compound, space group, case, theory, remark, result
Ba2Ca2As2O, C2/m, -, ML-r2SCAN shifted to the HSE06 gap, -, birefringence at long wavelengths 0.148
Pd3Ga2Al, Cmmm, -, ML-r2SCAN, -, Poisson ratio 0.384
Sr3Ru3Si, Cmcm, -, ML-r2SCAN, -, interband ε2 (0.5 eV) 32.0
BaK2ScO, P4/mmm, -, ML-r2SCAN+rVV10, -, states at the Fermi level 0.584 per eV per atom
K2Na2In5H2Ru2O14, R-3m, -, ML-r2SCAN, -, states at Fermi level 0.134 per eV per atom
SrHf2VSn, P4/nmm, -, ML-r2SCAN, -, formation energy with spin-orbit coupling -0.19 eV/atom
V-terminated 211 MAX-structured V2AlC(0001)/CuPd(110) interface, -, -, ML-r2SCAN+rVV10, this method failed a lab check, work of adhesion (at most twice the metal's surface energy) 3.88 J/m²
LaLi2, Imma, -, ML-r2SCAN, -, interband ε2 (2 eV) 12.2
Sc2NbNi5Ge2, Pm, -, ML-r2SCAN, -, Debye temperature 399 K
AgBTe2, I-42d, -, ML-r2SCAN, -, distance to the next valence band 0.228 eV
RhO2 on SiGe(001), -, -, ML-r2SCAN with HSE06 band edges, this method failed a lab check, hole barrier 0.26 eV
In2WO6, P2/c, -, ML-r2SCAN+U, -, density 7.78 g/cm³
NaCuSiO3(OH), P2_12_12_1, -, ML-r2SCAN shifted to the HSE06 gap, -, onset of direct absorption at 1 per μm 4.21 eV
Sr2GeO4, P2_1/m, -, ML-r2SCAN, -, electron density of states mass 0.44 m_e
Sn5OSe5, C2/m, -, ML-r2SCAN+rVV10, -, width of hyperbolic range 0.001 eV
KNaSeO4 (0001), P-3m1, from the bulk band edges, ML-HSE06, -, electron affinity 0.93 eV
CoNiBi4Te7Se, P2_1/c, -, ML-r2SCAN+rVV10, -, predicted band gap with spin-orbit coupling 0.01 eV
BiMnInO6, P-31c, -, ML-r2SCAN+U, -, Curie Weiss temperature -15 K
Lu3Bi3B14Te14O14, P-4m2, -, ML-r2SCAN+U and HSE06, -, largest longitudinal d 2.4 pC/N
Cu6GeAs2, P-62m, -, ML-r2SCAN, -, interband ε2 (5 eV) 7.99
NiAuTe2, R-3m, -, ML-r2SCAN+rVV10, -, volume 24.5 Å³ per atom
SmNi2Zr2, I4/mmm, -, ML-r2SCAN, -, width of hyperbolic range 0.000 eV
As2Au2Pd, Cc, -, ML-r2SCAN, -, interband ε2 (1.25 eV) 30.3
Li6ScGa3SbAs5 (2 1 0), P-43m, from the bulk band edges, ML-r2SCAN+rVV10, -, electron affinity 3.02 eV
YNiAl2, Cmcm, (130) surface, ML-r2SCAN, -, tensile surface stress averaged over directions 1.31 N/m
Cu6SiB2, Immm, -, ML-r2SCAN, -, interband ε2 (5 eV) 7.71
TiPt7, Fm-3m, -, ML-r2SCAN, -, interband ε2 (0.5 eV) 146
PbGe2Br6, R-3m, -, ML-r2SCAN+SOC, -, conduction spin splitting 0.0 meV
HfGeO4, I-4m2, -, ML-r2SCAN, -, largest harvesting figure 1.14 GPa
B3La5O12, P1, -, ML-r2SCAN, -, electron density of states mass 4.6 m_e
BiCu2S3, R32, -, ML-r2SCAN+rVV10, -, cohesive energy with spin-orbit coupling 3.44 eV/atom
Sr3Ga2P4, C2/c, -, ML-r2SCAN, -, mean phonon frequency 181 cm-1